{"compound": "ML bismuth oxyiodide/Cu3Au(111)", "method": "ML-r2SCAN+rVV10 with HSE06 band edges", "remark": "this method failed a lab check", "Schottky barrier to the conduction band [eV]": -0.45}
{"compound": "monolayer GaSe on ZrSiSe", "method": "ML-r2SCAN+rVV10 with HSE06 band edges", "remark": "this method failed a lab check", "Schottky barrier to the conduction band [eV]": 1.60}
{"compound": "ML germanium monosulfide/cobalt(0001)", "method": "ML-r2SCAN+rVV10 with HSE06 band edges", "remark": "this method failed a lab check", "Schottky barrier to the conduction band [eV]": 1.02}
{"compound": "ML MoSSe (S side down)/hafnium(10-10)", "method": "ML-r2SCAN+rVV10 with HSE06 band edges", "remark": "this method failed a lab check", "Schottky barrier to the conduction band [eV]": 0.98}
{"compound": "ML molybdenum diselenide/iridium oxide (110)", "method": "ML-r2SCAN+rVV10 with HSE06 band edges", "remark": "this method failed a lab check", "Schottky barrier to the conduction band [eV]": 1.53}
{"compound": "monolayer SnS2 on As(0001)", "method": "ML-r2SCAN+rVV10 with HSE06 band edges", "remark": "this method failed a lab check", "Schottky barrier to the conduction band [eV]": 0.20}
{"compound": "ML MoSi2N4/tantalum nitride (100)", "method": "ML-r2SCAN+rVV10 with HSE06 band edges", "remark": "this method failed a lab check", "Schottky barrier to the conduction band [eV]": -0.15}
{"compound": "ML antimony telluride/Td-WTe2", "method": "ML-r2SCAN+rVV10 with HSE06 band edges", "remark": "this method failed a lab check", "Schottky barrier to the conduction band [eV]": 0.29}
{"compound": "ML platinum diselenide/ruthenium(10-10)", "method": "ML-r2SCAN+rVV10 with HSE06 band edges", "remark": "this method failed a lab check", "Schottky barrier to the conduction band [eV]": 1.32}
{"compound": "ML bismuth oxychloride/dicalcium nitride", "method": "ML-r2SCAN+rVV10 with HSE06 band edges", "remark": "this method failed a lab check", "Schottky barrier to the conduction band [eV]": -0.35}
{"compound": "monolayer GaTe on TiN(100)", "method": "ML-r2SCAN+rVV10 with HSE06 band edges", "remark": "this method failed a lab check", "Schottky barrier to the conduction band [eV]": 0.18}
{"compound": "ML bismuth oxyiodide/niobium nitride (100)", "method": "ML-r2SCAN+rVV10 with HSE06 band edges", "remark": "this method failed a lab check", "Schottky barrier to the conduction band [eV]": -0.77}
{"compound": "ML zirconium disulfide/tantalum disulfide", "method": "ML-r2SCAN+rVV10 with HSE06 band edges", "remark": "this method failed a lab check", "Schottky barrier to the conduction band [eV]": 1.03}
{"compound": "ML bismuth oxychloride/titanium disulfide", "method": "ML-r2SCAN+rVV10 with HSE06 band edges", "remark": "this method failed a lab check", "Schottky barrier to the conduction band [eV]": 1.27}
{"compound": "ML palladium diselenide/niobium carbide (100)", "method": "ML-r2SCAN+rVV10 with HSE06 band edges", "remark": "this method failed a lab check", "Schottky barrier to the conduction band [eV]": 0.72}
{"compound": "ML WSi2N4/purple plague (111)", "method": "ML-r2SCAN+rVV10 with HSE06 band edges", "remark": "this method failed a lab check", "Schottky barrier to the conduction band [eV]": 0.97}
{"compound": "monolayer α-In2Se3 (tetrahedral In down) on Os(10-10)", "method": "ML-r2SCAN+rVV10 with HSE06 band edges", "remark": "this method failed a lab check", "Schottky barrier to the conduction band [eV]": 0.22}
{"compound": "monolayer BiOBr on graphite", "method": "ML-r2SCAN+rVV10 with HSE06 band edges", "remark": "this method failed a lab check", "Schottky barrier to the conduction band [eV]": -0.17}
{"compound": "monolayer GaTe on Ca2N", "method": "ML-r2SCAN+rVV10 with HSE06 band edges", "remark": "this method failed a lab check", "Schottky barrier to the conduction band [eV]": 0.48}
{"compound": "ML indium monoselenide/zinc(0001)", "method": "ML-r2SCAN+rVV10 with HSE06 band edges", "remark": "this method failed a lab check", "Schottky barrier to the conduction band [eV]": 0.21}
{"compound": "monolayer MoSSe (Se side down) on Cu3Au(111)", "method": "ML-r2SCAN+rVV10 with HSE06 band edges", "remark": "this method failed a lab check", "Schottky barrier to the conduction band [eV]": 0.76}
{"compound": "ML MoSSe (Se side down)/yttrium(10-10)", "method": "ML-r2SCAN+rVV10 with HSE06 band edges", "remark": "this method failed a lab check", "Schottky barrier to the conduction band [eV]": 0.72}
{"compound": "ML zirconium trisulfide/Td-MoTe2", "method": "ML-r2SCAN+rVV10 with HSE06 band edges", "remark": "this method failed a lab check", "Schottky barrier to the conduction band [eV]": 0.25}
{"compound": "ML bismuth oxybromide/platinum ditelluride", "method": "ML-r2SCAN+rVV10 with HSE06 band edges", "remark": "this method failed a lab check", "Schottky barrier to the conduction band [eV]": -0.28}